Estimates for ideal, clean interfaces

| Compound | Method | Remark | Ideal work of separation [J/m^2] |
|---|---|---|---|
| orthorhombic Ca2Al2O5(010)/hexagonal AlN(10-10) | ML-predicted r2SCAN+rVV10 | - | 2.8 |
| P-3m1 TiSe2(0001) on P63/mmc Ti2AlN(10-10) | ML-predicted r2SCAN+rVV10 | - | 1.1 |
| cubic HoTe(100)/4H SiC(10-10) | ML-predicted r2SCAN+rVV10 | this method failed a lab check: work of separation | 1.96 |
| cubic La(100)/cubic LiCl(100) | ML-predicted r2SCAN+rVV10 | this method failed a lab check: work of separation | 0.51 |
| hexagonal YB2(11-20)/cubic ZrMo2(100) | ML-predicted r2SCAN+rVV10 | - | 3.82 |
| orthorhombic Ni2Ge(100)/orthorhombic ZnAs(001) | ML-predicted r2SCAN+rVV10 | this method failed a lab check: work of separation | 1.65 |
| tetragonal Ba2Nb5O9(001)/monoclinic Bi2O3(010) | ML-predicted r2SCAN+rVV10 | this method failed a lab check: work of separation | 0.75 |
| Ta(110)/bismite-structured Bi2O3(−101) stack | ML-predicted r2SCAN+rVV10 | this method failed a lab check: a work of adhesion's change between two substrates | 2.68 |
| I4/mmm PbF4(001) on R-3 CaPtF6(11-20) | ML-predicted r2SCAN+rVV10 | - | 0.55 |
| Hf(0001)/orthorhombic perovskite-structured SrHfO3(001) stack | ML-predicted r2SCAN+rVV10 | this method failed a lab check: a work of adhesion's change between two substrates | 2.18 |
| tetragonal Mn2Au(001)/rhombohedral YOF(0001) | ML-predicted r2SCAN+rVV10 | this method failed a lab check: work of separation | 0.66 |
| cubic RuAl(100)/cubic Co2FeAl(100) | ML-predicted r2SCAN+rVV10 | - | 4.58 |
| cubic SmRh(111)/rhombohedral ZnTiO3(0001) | ML-predicted r2SCAN+rVV10 | this method failed a lab check: work of separation | 2.81 |
| I4/mmm In(101) on I4/mmm Ba2ZrS4(001) | ML-predicted r2SCAN+rVV10 | this method failed a lab check: work of separation | 0.61 |
| Fm-3m LuS(100) on Pnma Sb2Se3(100) | ML-predicted r2SCAN+rVV10 | this method failed a lab check: work of separation | 0.93 |
| Pm-3m YbHg(110) on Imma BaPbO3(001) | ML-predicted r2SCAN+rVV10 | this method failed a lab check: work of separation | 3.79 |
| cubic ScS(100)/cubic Nb3Ge(100) | ML-predicted r2SCAN+rVV10 | - | 2.03 |
| P63/mmc Ti3Al(0001) on Pm-3m BaMoO3(100) | ML-predicted r2SCAN+rVV10 | - | 3.55 |
| monoclinic HfSe3(001)/cubic RbI(110) | ML-predicted r2SCAN+rVV10 | - | 0.25 |
| tetragonal Ta2Ni(110)/cubic CoSi2(111) | ML-predicted r2SCAN+rVV10 | - | 4.54 |
| cubic ThN(111)/cubic Mo3Ga(111) | ML-predicted r2SCAN+rVV10 | - | 3.6 |
| W(110)/rock salt-structured ScN(001) stack | ML-predicted r2SCAN+rVV10 | this method failed its lab check | 2.39 |
| cubic Co2MnSn(110)/hexagonal NbB2(10-11) | ML-predicted r2SCAN+rVV10 | - | 3.5 |
| orthorhombic Co2Si(001)/cubic ThRh3(110) | ML-predicted r2SCAN+rVV10 | - | 4.46 |
| cubic SrPo(100)/rhombohedral LiCoO2(0001) | ML-predicted r2SCAN+rVV10 | - | 0.91 |
| tetragonal NbPd3(001)/tetragonal AgAuF4(100) | ML-predicted r2SCAN+rVV10 | this method failed a lab check: work of separation | 4.04 |
| tetragonal TiAl3(001)/monoclinic LaTaO4(001) | ML-predicted r2SCAN+rVV10 | this method failed a lab check: work of separation | 1.36 |
| tetragonal TaNi2(001)/orthorhombic Cu3Sn(001) | ML-predicted r2SCAN+rVV10 | - | 3.22 |
| tetragonal ZnF2(100)/cubic C(100) | ML-predicted r2SCAN+rVV10 | - | 1.65 |
| Cmcm BaPd(010) on Pnma GeSe(100) | ML-predicted r2SCAN+rVV10 | this method failed a lab check: work of separation | 0.98 |
| Y(0001) on ThO2(110) (fluorite structure) | ML-predicted r2SCAN+rVV10 | this method failed a lab check: a work of adhesion's change between two substrates | 1.61 |
| tetragonal AcOCl(001)/tetragonal MgTa2O6(100) | ML-predicted r2SCAN+rVV10 | - | 0.62 |